ML-r2SCAN+D3 gives melt-quenched amorphous GeSiAsS (atomic ratio Ge:Si:As:S = 18:10:40:32) (remark: a learned potential made the glass) a predicted E$_{g}$ excluding tail states of 1.6 eV.

ML-r2SCAN predicts that amorphous Si63Ta37 oxynitride with 17% N (remark: a learned potential made the glass) has a predicted electronic gap counting tail states of 2.8 eV.

ML-r2SCAN predicts that melt-quenched amorphous Si–La–O–N (22.2 at.% Si, 16.8 at.% La, 43.9 at.% O and 17.1 at.% N) (remark: a learned potential made the glass) has a predicted electronic gap counting tail states of 3.3 eV.

ML-HSE06 predicts that melt-quenched amorphous Al$_{26.2}$Si$_{8.6}$Sr$_{4.3}$O$_{60.9}$ (remark: a learned potential made the glass) has a predicted electronic gap counting tail states of 5.3 eV.

ML-r2SCAN+D3 predicts that amorphous Ga25S59Te16 (remark: a learned potential made the glass) has a predicted E$_{g}$ excluding tail states of 1.2 eV.

ML-r2SCAN+D3 predicts that melt-quenched amorphous GeAsTeSe (atomic ratio Ge:As:Te:Se = 22:18:11:49) (remark: a learned potential made the glass) has a predicted E$_{g}$ excluding tail states of 1.5 eV.

ML-r2SCAN predicts that melt-quenched amorphous Mg$_{21.9}$Al$_{13.7}$Si$_{4.3}$Ti$_{3}$O$_{57.1}$ (remark: a learned potential made the glass) has a predicted electronic gap counting tail states of 3.5 eV.

ML-HSE06 predicts that amorphous Al52Si37Ta11 oxide (remark: a learned potential made the glass) has a predicted electronic gap counting tail states of 5.2 eV.